Surrogate-model predictions

## Cu3Au(111)/B-type pentoxide-type Ta2O5(100) interface
ML-estimated r2SCAN+rVV10 results
remark: this method failed a lab check: a work of adhesion's change between two substrates
work of separation: 1.05 J m⁻²